{"compound": "hexagonal C₃CuTa₄", "space_group": "P6₃/mmc, no. 194", "method": "ML-PBEsol", "E_form [eV/atom]": -0.5}
{"compound": "RbYS2", "space_group": "R-3m", "method": "ML-r²SCAN", "direction-averaged phonon thermal conductivity of the isotopically pure crystal at 300 K from the Boltzmann transport equation with r2SCAN [W m⁻¹ K⁻¹]": 4}
{"compound": "KAg(NO3)2", "space_group": "P21/c", "method": "ML-r²SCAN", "E_form [eV/atom]": -0.7}
{"compound": "triclinic Fr₂KO₈Rb₃Ta₂", "space_group": "P1, no. 1", "method": "ML-PBE0", "static k value": 8}
{"compound": "orthorhombic Ag₄AsHg₄P₃S₁₆", "space_group": "Pna2₁, no. 33", "method": "ML-HSE06", "estimated electronic band gap [eV]": 2.3}
{"compound": "amorphous Al44Zn38Mg18 oxide", "method": "ML-r²SCAN+rVV10", "remark": "a learned potential made the glass", "formation energy E_f [eV/atom]": -2.6}
{"compound": "hexagonal CdSSeZn", "space_group": "P6₃, no. 173", "method": "ML-r²SCAN+rVV10", "effective mass of electrons [mₑ]": 0.15}
{"compound": "monoclinic ClOPaSe", "space_group": "C2/c, no. 15", "method": "ML-HSE06", "estimated electronic band gap [eV]": 1.6}
{"compound": "CuAu(101)/trigonal ZnCl₂(0001) interface", "method": "ML-r²SCAN+rVV10", "remark": "this method failed a lab check", "work of separation per unit area [J/m²]": 0.3}
{"compound": "monoclinic As₂Cl₆O₂", "space_group": "P2₁/c, no. 14", "method": "ML-r²SCAN+rVV10", "E_form [eV/atom]": -0.9}
{"compound": "TaB₂ on a 4H-SiC(000-1) substrate", "method": "ML-r²SCAN with HSE06 band edges", "remark": "this method failed a lab check", "φ_Bn [eV]": 0.3}
{"compound": "junction between Al₀.₈₁₂₅In₀.₁₈₇₅Sb and Al₀.₁₈₇₅Ga₀.₈₁₂₅P₀.₀₆₂₅Sb₀.₉₃₇₅ on InP(001)", "method": "ML-HSE06 with spin–orbit coupling", "remark": "this method failed a lab check", "conduction-band offset (second layer minus the first layer) [eV]": 0.1}